Machine-learning estimates, not calculations

| crystal | space group | system | theory | remark | result |
|---|---|---|---|---|---|
| HfZrO4 | Pc | substitutional Y on the Zr site immediately neighbouring an extra F atom between lattice sites, an ordered alloy | ML-predicted HSE06 | - | defect-pair binding energy for Y_Zr(-1) + F_i(-1) → Y_Zr–F_i(-2) 0.23 eV |
| 4H-SiC | P63mc | complex of Cl in place of one C atom and Sn on the C site | ML-predicted HSE06 | - | binding energy for Cl_C(+2) + Sn_C(0) → Cl_C–Sn_C(+2) 0.14 eV |
| wurtzite AlN | - | Hf in place of one Al atom paired with Na at an Al site | estimated HSE06 | - | complex binding energy, Hf_Al(+1) + Na_Al(0) → Hf_Al–Na_Al(+1) 0.43 eV |
| monoclinic HfO2 | - | Ba_Hf-Li_Hf pair | surrogate HSE06 | shallow levels aren't counted | transition level above valence band (-3/-5) 2.83 eV |
| cassiterite (SnO2) | - | Si substituting for Sn with one Sb atom in place of a host Sn atom as its nearest neighbour | surrogate HSE06 | - | neutral-state association energy 0.11 eV |
| InGaZnO4 | P2/m | Ba on Ga's site next to Si on Zn's site, an ordered alloy | estimated HSE06 | - | charge-conserving binding energy for Ba_Ga(0) + Si_Zn(+2) → Ba_Ga–Si_Zn(+2) 0.45 eV |
| hexagonal La2O3 | - | Zn at a site normally held by La as a nearest neighbour of an interstitial O atom | estimated HSE06 | - | binding energy associated with Zn_La(0) + O_i(0) → Zn_La–O_i(0) 0.53 eV |
| ZrO2 | P21/c | Cd substituting Zr and migrating via a Zr vacancy with charge -6, monoclinic | estimated r2SCAN | - | energy barrier for diffusion (excluding formation) 2.23 eV |
| GaN | P63mc | interstitial copper diffusion, wurtzite, charge +2 | ML-HSE06 | - | migration energy 0.88 eV |
| Si-I | - | nearest-neighbour pair of the Mn interstitial and H at an interstitial site | ML-estimated HSE06 | shallow levels aren't counted | +1/0 ionization level above the VBM 0.67 eV |
| zinc-blende InP | F-43m | La on In's site next to interstitial H | ML-estimated HSE06 | - | binding energy for E_F pinned at the valence band's top 0.27 eV |
| BN | F-43m | In at a site normally held by B adjacent to the V_B defect | estimated HSE06 | - | complex binding energy for total charge -3 1.23 eV |
| zinc-blende GaAs | - | Ba at a site normally held by Ga and B at a site normally held by Ga side by side | surrogate HSE06 | shallow levels aren't counted | transition level above valence band (0/-1) 0.45 eV |
| β-Si3N4 | - | Zr_Si substitution paired with a Cr atom at an interstitial site | estimated HSE06 | - | binding energy in the neutral charge state 0.95 eV |
| theta-Al2O3 | - | Sr_Al-Te_O pair | ML-predicted HSE06 | shallow levels aren't counted | thermodynamic charge transition level (+1/0) from the valence band 2.33 eV |
| wurtzite ZnO | P63mc | copper on the zinc site beside copper replacing a zinc atom | surrogate HSE06 | - | binding energy for Cu_Zn(0) + Cu_Zn(0) + e⁻ → Cu_Zn–Cu_Zn(-1) 0.22 eV |